Approximate values: calculated results with some random noise added.

When the Si0.5Ge0.5/Si(001) heterojunction with Mg on an interfacial Ge or Si site (impurity sheet density 1.69×10¹⁴ cm⁻²) (remark: the alloy is an ordered stand-in) is treated with approximate r2SCAN, the bulk-to-interface segregation energy ΔE_seg (Si0.5Ge0.5 bulk reference) is about 0.10 eV.
As for the Si_Sb–V_Sb complex in cubic GaSb (remark: Si_Sb–v_Sb can rearrange into a lower defect), the metastable (2+/+) charge transition level above the VBM with approximate HSE06 comes out at 0.4 eV.
For the B_Si–C_N complex in β-Si3N4, we find the approximate HSE06 pairing energy (> 0 is attractive) for Fermi energy at the conduction band edge to be -0.9 eV.
Turning to Te incorporated on the As sublattice at the In0.5Al0.5As-on-In0.5Ga0.5As(001) interface (impurity sheet density 1.44×10¹⁴ cm⁻²), the approximate HSE06 bulk-to-interface segregation energy ΔE_seg (In0.5Ga0.5As bulk reference) amounts to about 0.0 eV.
The E_seg (bulk → site) for a-Ti0.33Si0.67/Si interface model 4 with Ga_Si in plane 2 (site 2, 4 Si in the first shell), according to approximate r²SCAN (VASP, unrelaxed, k points: 4), is -0.33 eV.
The approximate r2SCAN prediction for the migration energy in the (0 0 1) plane of nitrogen hopping between interstitial positions in tungsten selenide (WSe2) (P6_3/mmc, bulk 2H, q=-1) is about 2.51 eV.
Q: What is the approximate PBE0 (0/2-) charge transition level above the VBM for the B_Si–O_N complex in sinoite (Si2N2O)? A: about 6.1 eV.
Note on the Sr2Nb2O7 (010) [Cmc2_1]/LaTaO4 (100) [P2_1/c] heterointerface: VBO (Sr2Nb2O7 − LaTaO4) with approximate r²SCAN+rVV10 with HSE06 band edges is -0.7 eV.
In the case of Mg in place of Ge or Si at the interface of Si0.5Ge0.5 on Ge(001) (1.55×10¹⁴ per cm²) (remark: the alloy is an ordered stand-in), the partition energy ΔE_part (Si0.5Ge0.5 − Ge) from approximate r2SCAN is about 0.45 eV.
Next is P63/mmc PdTe(0001) on Pnma TiSi(001), where approximate r²SCAN+rVV10 puts the interfacial work of separation at 2.29 J/m^2.
According to approximate HSE06 (VASP, unrelaxed, k points: 2), the E_seg (bulk → site) for a-Ti0.50Si0.50/Si interface model 14 with As_Si in plane 4 (site 1, 4 Si in the first shell) equals about -0.28 eV.
The VBO (HfS2 − PbBi2Te4) obtained with approximate r²SCAN+rVV10 with HSE06 band edges for the 2D heterostructure PbBi2Te4/HfS2 (remark: this method failed a lab check: barrier for holes) is about -1.42 eV.
The table lists the approximate HSE06 pairing energy (> 0 is attractive) for Fermi energy at mid-gap for Al on Si's site next to a vacancy of O in HfSiO4 (I41/amd) as about 0.68 eV.
At the approximate HSE06 level, the (2-/4-) charge transition level above the VBM for a vacancy of Al next to interstitial H in alpha-Al2O3 (R-3c) (remark: the host may rearrange around v_Al–H_i(-4); v_Al–H_i(-4) may not be converged) is about 7.8 eV.
